Ca2HfO4 (space group C2/m), temp. 300 K
functional: ML-r²SCAN
heat-capacity-weighted relative anharmonic linewidth (% of phonon frequency): 2.56

LaMgMnAl2Ge2Pt (space group Pm)
functional: ML-r²SCAN
resistivity–mean free path product along the worst axis: 67 ×10⁻¹⁶ Ω m²

ordered MoSe0.5S1.5 (space group R3)
functional: ML-r2SCAN+rVV10
F_vib including zero-point energy at 200 K: 37.9 meV atom⁻¹

Zn2TeSe (space group P-4m2), neutral Se vacancy, Se-rich
functional: ML-r2SCAN+rVV10
formation energy before relaxation: 4.68 eV

LaAu2In3 (space group C2/m)
functional: ML-r²SCAN
interband imaginary permittivity ε″ at 1 eV: 47.6

Nd2MgGe2 (space group P4/mbm)
functional: ML-r²SCAN
reflectance at 450 nm: 48.9 %

Pt2SbTe4 (space group I4_1/a)
functional: ML-r²SCAN
reflectance at 633 nm: 51.8 %

Li2SiF6 (space group P321), at 300 K
functional: ML-r²SCAN
percentage of κ_lat carried by phonon coherences: 20.1

BaCaCdP2 (space group Cmc2_1)
functional: ML-r2SCAN+rVV10
elastic constant C33: 72 GPa

Mo3Al8 (space group C2/m)
functional: ML-r²SCAN
first-moment Debye temperature: 524 K

junction between Ge and In0.375Al0.0625Ga0.5625P, pseudomorphic on GaAs(001)
functional: ML-HSE06+SOC
predicted band gap Eg of Ge: 0.73 eV

Ta2Te3POs (space group P6_3/m)
functional: ML-r²SCAN
volumetric mass density: 9.9 g cm⁻³

Zn3Ag2H16PdAu6 (space group P21/c)
functional: ML-r²SCAN
high-frequency polarizability α∞: 43.3 Å³ per formula unit

CeSnO4 (space group I41/amd), at 300 K
functional: ML-r²SCAN
lattice thermal diffusivity: 3.28 mm²/s

SrGa2Fe7Co3Cu3 (space group P2/m)
functional: ML-r²SCAN
reflectance at 450 nm: 52.5 %

GeTe2O6 (space group C2/m)
functional: ML-r2SCAN+rVV10
Poisson's ratio (μ): 0.233